Rough figures, taken from calculations and perturbed at random

silicon, Sb_Si-Sb_Si pair / approximate HSE06 / depth of the +2/+1 level below the CBM -0.45 eV
4H-SiC, complex of a B_C substitution and a Ga_Si substitution / approximate HSE06 / charge-conserving binding energy for B_C(0) + Ga_Si(0) → B_C–Ga_Si(0) 0.9 eV